Compound  Symmetry  System  Functional  Remark  Result
Cu₂ZnGeS₄ (CZGS)  I4̄2m, No. 121  (001) slab  an ML model of the study of adsorption in HSE06+D4 (starting from r²SCAN's structures)  -  adsorption energy of CO by HSE06+D4 -0.6 eV
Co₃Ag/a-HfSiO₄ interface  -  -  ML-r²SCAN  a learned potential made the glass  unrelaxed work of separation 0.5 J/m²
Re(0001) (P6₃/mmc) contact to TlInS₂(101̄0) (P6₃/mmc)  -  -  ML-r²SCAN+rVV10 with HSE06 band edges  this method failed a lab check  electron barrier 0.0 eV
Sr₂BP₂F  Pnma, No. 62  Be_B defect  ML-r²SCAN with HSE06 band edges  further charges may be stable  transition level above valence band (0/-1) 0.4 eV
Cu₁₆Cd₇CoO₃₂  C2, No. 5  -  ML-HSE  -  electronic permittivity 7.2
NiIr₇  Fm3̄m, No. 225  Vac_Ni[0] defect, in the nickel-rich limit  ML-r²SCAN  -  defect formation energy 1.5 eV
ZrNi₂Ga/BP(001) metal-semiconductor junction  -  -  ML-r²SCAN with HSE06 band edges  this method failed a lab check  electron barrier 1.1 eV
SrGa₂SeS  P1̄, No. 2  -  ML-HSE  -  estimated band gap 0.6 eV
Ag2SiTeSe2  P21/c  (110) surface  ML-r²SCAN+rVV10  -  surface energy 0.3 J/m²
Mg₂P₂Se₆  R3̄, No. 148  Hg_Se defect, optimal growth conditions for forming the defect  ML-r²SCAN+rVV10 with HSE06 band edges  further charges may be stable  formation energy with Fermi level in mid gap 2.1 eV
Sc₅Si₃/β-Ga₂O₃(2̄01) metal-semiconductor junction  -  -  ML-r²SCAN with HSE06 band edges  this method failed a lab check  electron barrier -0.3 eV
RbClO₃ (rubidium chlorate)  R3m, No. 160  -  ML-r²SCAN  without LO-TO splitting  top optical phonon 957 cm⁻¹